Calculated results with some random noise added

1. α-Al2O3, Y-C pair (Y_Al–C_Al): approximate HSE06 hybrid DFT (remark: C_Al–Y_Al(-4) has rearranged away from the named sites; the host may rearrange around C_Al–Y_Al(-4); C_Al–Y_Al(-5) can rearrange into a lower defect; C_Al–Y_Al(-5) has rearranged away from the named sites; the host may rearrange around C_Al–Y_Al(-5); C_Al–Y_Al(-5) may not be converged) (4-/5-) defect level above the top of the valence band 6.66 eV
2. m-HfO2, Y-Sc pair (Y_Hf–Sc_Hf): approximate HSE06 hybrid DFT (remark: the host may rearrange around Sc_Hf–Y_Hf(+2); the host may rearrange around Sc_Hf–Y_Hf(+1)) (2+/1+) defect level above the top of the valence band 0.24 eV
3. monoclinic ZrO2, Sr-Sr pair (Sr_Zr–Sr_Zr): approximate HSE06 hybrid DFT (remark: the host may rearrange around Sr_Zr–Sr_Zr(0); the host may rearrange around Sr_Zr–Sr_Zr(-2)) (0/2-) defect level above the top of the valence band 1.69 eV
4. wurtzite AlN, Sc-Li pair (Sc_Al–Li_Al): approximate HSE06 hybrid DFT (1+/0) defect level above the top of the valence band 0.72 eV
5. diamond cubic Si, S-Pt pair (S_Si–Pt_Si): approximate HSE06 hybrid DFT (2+/1+) defect level above the top of the valence band 0.36 eV